Estimated by a model fitted to DFT

We ran surrogate HSE06 on Na at a Hf site beside substitutional Ba on the Hf sublattice in monoclinic HfO2 [P21/c] and found that its binding energy with the Fermi level at the host's own trapped hole's level is 0.76 eV.
When a pair made of vanadium in an interstitial position and substitutional Sc on the C site in 4H-carborundum [P63mc] is calculated with ML-estimated hybrid DFT (HSE06), the association energy for Fermi energy at mid-gap (positive if bound) is 2.04 eV.
When N(i) in charge state -1 in ZrO2 [P42/nmc] (tetragonal) is calculated with ML-r2SCAN, the migration enthalpy is 1.11 eV.
When one S atom in place of a host O atom with one Zn atom in place of a host Al atom as its nearest neighbour in α-Al2O3 is calculated with ML-predicted HSE06, the neutral-state association energy is 1.69 eV.